Estimates, from a fitted model

For each compound: ML-estimated formation enthalpy per atom [eV per atom]; ML-estimated coefficient of thermal conductivity [W/mK]; ML-estimated atomic volume [Å^3]; ML-estimated bulk modulus [GPa]
HfAl1.6Zn1.4 = -0.46, 46, 16.57, 107
Na7PO6 = -2.1, 2.1, 13.28, 52
Ni6Mg4Ge5 = -0.40, 35, 14.58, 112
P21/m Na9O2 = -0.68, 90, 27.9, 12.9
Ru5Mg3 = -0.03, 32, 15.01, 165
MnBrCl = -1.4, 1.9, 25.5, 21.3
F-43m LuSi5 = -0.18, 11, 18.99, 97
Bi2SnS4 = -0.40, 0.8, 24.9, 40.2
EuSr6Si2HO11 = -3.2, 1.7, 14.49, 89
Os2Er = -0.31, 11, 17.55, 233
ZrNH = -1.3, 9, 10.33, 156
K3EuYb3F14 = -4.0, 2.1, 15.04, 58
Pbcn Cr5K4O17 = -1.8, 1.9, 16.28, 20.3
Zr2Ho2O7 = -3.8, 1.9, 13.05, 169
Pd2Er2O7 = -2.2, 4.8, 11.53, 207
Zr0.9C0.1N0.935 = -1.8, 50, 11.81, 244
CaRbI3 = -1.8, 0.64, 42.6, 13.8
TiY = -0.04, 15, 24.5, 60
SrSiS3 = -1.6, 1.2, 23.8, 38.5
Zn3Al2Si3O12 = -2.9, 3.9, 9.52, 179
Li2Ge = -0.35, 15, 15.51, 36.8
Sb5S6 = -0.29, 1.2, 25.1, 25.5
PtBr2 (platinum(II) bromide) = -0.32, 3.8, 27.1, 18.6
Na3O4 = -1.2, 2.8, 13.03, 38.4
RuCa = 0.02, 29, 22.5, 75
DyAs3 = -0.78, 7.1, 21.3, 71
BaSe2F10 = -2.4, 0.76, 15.93, 20.0
P2S3 (diphosphorus trisulfide) = -0.25, 2.9, 23.1, 13.7
Na3CrBiI3O15 = -1.0, 1.1, 14.71, 41.0
CoPO3 = -2.0, 4.1, 11.21, 89
Rb2Se2 = -1.1, 0.8, 39.7, 16.3
I-4m2 Zn0.3Cd0.7Se = -0.74, 3.6, 26.3, 55